Estimates, from a fitted model

Columns: ML-estimated Debye temperature Θ_D [kelvin]; ML-estimated energy of formation [eV/atom]; ML-estimated polycrystalline bulk modulus [GPa]
La$_{3}$Fe$_{15}$Co$_{2}$ [#127] is 301 -0.01 100
RbCuTe6 [P-1] is 142 -0.26 19
PrAgPd is 192 -0.59 80
LaRh4Sb12 is 263 -0.47 100
Ce$_{5}$Tl$_{3}$ is 147 -0.44 44
Ba$_{2}$CrAs$_{2}$O$_{10}$ is 310 -2.22 59
LaAs$_{2}$Ir$_{2}$ [#129] is 262 -0.86 150
Cs$_{2}$LaSnAs$_{3}$ is 163 -0.81 24
NdAl3O is 411 -1.28 100
CaCo3.87Fe1.13 is 350 -0.05 120
Mg$_{5}$Sn$_{4}$ is 268 -0.20 40
YNi$_{2}$Pb is 240 -0.41 100
HgAl4As4S is 304 -0.58 72
Ni$_{12}$Sb$_{7}$Yb$_{2}$ is 301 -0.46 130
K$_{3}$LiAs$_{2}$O$_{7}$ is 317 -1.97 35
La$_{0.25}$Ce$_{0.75}$Ni$_{2}$Ge$_{2}$ is 307 -0.69 110
BiAuS is 122 -0.16 36
LaTm$_{2}$Ag$_{3}$Sn$_{3}$ is 260 -0.60 73
Sr$_{2}$MnCd$_{2}$As$_{2}$O$_{2}$ is 225 -1.48 62
YFeGe$_{3}$ is 314 -0.49 100
CuBr$_{0.92}$Cl$_{0.08}$ is 162 -0.54 37
CdTiYb4 is 152 -0.14 33
Na2Co9Se15 is 263 -0.45 67
AlTl$_{3}$Pt$_{2}$ is 156 -0.33 90